Machine-learning estimates, not calculations

β-DyH2(110)/monoclinic HfS3(001) interface / estimated r²SCAN+rVV10 (remark: this method failed a lab check: work of separation) / work of separation per unit area 1.47 J m⁻²
tetragonal FePt(001)/cubic V3Sb(100) interface / estimated r²SCAN+rVV10 / work of separation per unit area 4.64 J m⁻²
Im-3m Cr(100) on I-4 ZnGa2Te4(100) / estimated r²SCAN+rVV10 (remark: this method failed a lab check: work of separation) / work of separation per unit area 1.29 J m⁻²
cubic NbO(100)/tetragonal CaHI(001) interface / estimated r²SCAN+rVV10 (remark: this method failed a lab check: work of separation) / work of separation per unit area 0.58 J m⁻²